# Output of a DFT surrogate for real and hypothetical materials (not first-principles results)

Within ML-r²SCAN+U shifted to the HSE06 gap, NiZrF6 [Fm-3m] is found to have a direct absorption edge (α = 1 μm⁻¹) of 6.99 eV.
Within ML-r²SCAN shifted to the HSE06 gap, Bi4NiO7 [C2/m] is found to have a direct absorption edge (α = 1 μm⁻¹) of 2.96 eV.
Within ML-r²SCAN shifted to the HSE06 gap+SOC, Cs2ThBr6 [I4/m] is found to have a direct absorption edge (α = 1 μm⁻¹) of 5.12 eV.
Within ML-r²SCAN shifted to the HSE06 gap, KSnH3 [P2_1/m] is found to have a direct absorption edge (α = 1 μm⁻¹) of 2.78 eV.
Within ML-r²SCAN+rVV10 shifted to the HSE06 gap, Na2HfGeO5 [Cm] is found to have a direct absorption edge (α = 1 μm⁻¹) of 5.49 eV.
Within ML-r²SCAN+U shifted to the HSE06 gap, Ca3FeF7 [Cm] is found to have a direct absorption edge (α = 1 μm⁻¹) of 4.92 eV.
Within ML-r²SCAN+U shifted to the HSE06 gap, Sr2NbVF6 [Pm] is found to have a direct absorption edge (α = 1 μm⁻¹) of 2.30 eV.
YBiO3 [P-62m] was studied in ML-r²SCAN shifted to the HSE06 gap, where its direct absorption edge (α = 1 μm⁻¹) equals 4.07 eV.